Estimated by a model fitted to DFT

Q: What does ML-estimated r2SCAN+rVV10 give for P-6m2 WC(10-10) on Pmmn Cu3Sn(021)?
A: The work per unit area to separate the interface into two free surfaces is 2.5 J m-2.

Task: estimate the ML-estimated r2SCAN+rVV10 result for Ti (101̄0) covered by YSi (001).
Answer: work per unit area to separate the interface into two free surfaces 3 J m-2

Q: What does ML-estimated r2SCAN+rVV10 give for MgF₂ (101) covered by XeF₂ (101)?
A: The work per unit area to separate the interface into two free surfaces is 0.5 J m-2.

Task: estimate the ML-estimated r2SCAN+rVV10 result for TiS₃ (001) covered by PaIr₃ (110) (remark: this method failed a lab check: work of separation).
Answer: work per unit area to separate the interface into two free surfaces 2.3 J m-2

Task: estimate the ML-estimated r2SCAN+rVV10 result for PdAs₂ (110) covered by Y₂C₃ (110).
Answer: work per unit area to separate the interface into two free surfaces 2.4 J m-2

Task: estimate the ML-estimated r2SCAN+rVV10 result for SrMg₂Bi₂ (101̄1) covered by RuB₂ (100) (remark: this method failed a lab check: work of separation).
Answer: work per unit area to separate the interface into two free surfaces 1.3 J m-2

Task: estimate the ML-estimated r2SCAN+rVV10 result for BaTe₃ (001) covered by HoN (100).
Answer: work per unit area to separate the interface into two free surfaces 0.5 J m-2

Q: What does ML-estimated r2SCAN+rVV10 give for AgMg(110) on YF3(111) (β-YF3 structure) (remark: this method failed a lab check: a work of adhesion's change between two substrates)?
A: The reversible work per unit area to separate the interface into two free surfaces is 0.7 J m-2.

Task: estimate the ML-estimated r2SCAN+rVV10 result for Ti₂GaN (0001) covered by Ru₂B₃ (101̄1).
Answer: work per unit area to separate the interface into two free surfaces 5.7 J m-2

Task: estimate the ML-estimated r2SCAN+rVV10 result for Fm-3m ThN(111) on Pnma YCuS2(100) (remark: this method failed a lab check: work of separation).
Answer: work per unit area to separate the interface into two free surfaces 1.6 J m-2

Q: What does ML-estimated r2SCAN+rVV10 give for Ag (100) covered by Sb₂Te (0001)?
A: The work per unit area to separate the interface into two free surfaces is 1 J m-2.

Q: What does ML-estimated r2SCAN+rVV10 give for BaZnF₄ (010) covered by TaSe₃ (001) (remark: this method failed a lab check: work of separation)?
A: The work per unit area to separate the interface into two free surfaces is 0.2 J m-2.

Task: estimate the ML-estimated r2SCAN+rVV10 result for TiSi (110) covered by TaSb₂ (201̄).
Answer: work per unit area to separate the interface into two free surfaces 1.7 J m-2

Q: What does ML-estimated r2SCAN+rVV10 give for RuP₂ (010) covered by FeNi₃ (111) (remark: this method failed a lab check: work of separation)?
A: The work per unit area to separate the interface into two free surfaces is 3.6 J m-2.

Q: What does ML-estimated r2SCAN+rVV10 give for tetragonal HfO₂ (001) covered by Nb₃Au (100) (remark: this method failed a lab check: work of separation)?
A: The work per unit area to separate the interface into two free surfaces is 2.3 J m-2.

Q: What does ML-estimated r2SCAN+rVV10 give for Au (001)/rutile-structured RuO₂ (101) (remark: this method has passed no lab check, and failed one on pairs that react)?
A: The reversible work per unit area to separate the interface into two free surfaces is 1.2 J m-2.

Task: estimate the ML-estimated r2SCAN+rVV10 result for Ti₃Al (101̄0) covered by Ir (100).
Answer: work per unit area to separate the interface into two free surfaces 6.2 J m-2

Task: estimate the ML-estimated r2SCAN+rVV10 result for R-3m Ba2NF(01-12) on I4/mcm TlSe(100).
Answer: work per unit area to separate the interface into two free surfaces 0.6 J m-2

Q: What does ML-estimated r2SCAN+rVV10 give for hexagonal CdSe (0001)B covered by TiB₂ (101̄1) (remark: this method failed a lab check: work of separation)?
A: The work per unit area to separate the interface into two free surfaces is 1.6 J m-2.

Task: estimate the ML-estimated r2SCAN+rVV10 result for Pnma CoB(110) on Pbcn FeAl3Si2(001).
Answer: work per unit area to separate the interface into two free surfaces 3.9 J m-2

Task: estimate the ML-estimated r2SCAN+rVV10 result for InNbO₄ (010) covered by MoP (101̄0) (remark: this method failed a lab check: work of separation).
Answer: work per unit area to separate the interface into two free surfaces 1 J m-2

Task: estimate the ML-estimated r2SCAN+rVV10 result for ZnO₂H₂ (010) covered by CaMg₂Bi₂ (0001).
Answer: work per unit area to separate the interface into two free surfaces 1.5 J m-2

Task: estimate the ML-estimated r2SCAN+rVV10 result for Ga₂Se₃ (010) covered by FePt (100) (remark: this method failed a lab check: work of separation).
Answer: work per unit area to separate the interface into two free surfaces 1.7 J m-2

Q: What does ML-estimated r2SCAN+rVV10 give for Si₂N₂O (110) covered by PbF₂ (111)?
A: The work per unit area to separate the interface into two free surfaces is 1.6 J m-2.

Q: What does ML-estimated r2SCAN+rVV10 give for InTaO₄ (010) covered by YRh₂ (110) (remark: this method failed a lab check: work of separation)?
A: The work per unit area to separate the interface into two free surfaces is 2.2 J m-2.

Q: What does ML-estimated r2SCAN+rVV10 give for P63/mmc MnTe(10-10) on P2/c YTaO4(010)?
A: The work per unit area to separate the interface into two free surfaces is 0.3 J m-2.

Q: What does ML-estimated r2SCAN+rVV10 give for ZnF₂ (100) covered by NbB (001) (remark: this method failed a lab check: work of separation)?
A: The work per unit area to separate the interface into two free surfaces is 1.8 J m-2.

Task: estimate the ML-estimated r2SCAN+rVV10 result for RbNdO₂ (101̄4) covered by Tb₂O₂Te (102).
Answer: work per unit area to separate the interface into two free surfaces 0.9 J m-2

Q: What does ML-estimated r2SCAN+rVV10 give for MgPd (111) covered by NbC (100)?
A: The work per unit area to separate the interface into two free surfaces is 2.2 J m-2.

Q: What does ML-estimated r2SCAN+rVV10 give for WS₂ (0001) covered by ScPt (110) (remark: this method failed a lab check: work of separation)?
A: The work per unit area to separate the interface into two free surfaces is 0.9 J m-2.

Q: What does ML-estimated r2SCAN+rVV10 give for Fm-3m Au(111) on Im-3m Ta(110)?
A: The work per unit area to separate the interface into two free surfaces is 4.1 J m-2.

Task: estimate the ML-estimated r2SCAN+rVV10 result for BaNb₇O₉ (001) covered by LaTe (100).
Answer: work per unit area to separate the interface into two free surfaces 1.2 J m-2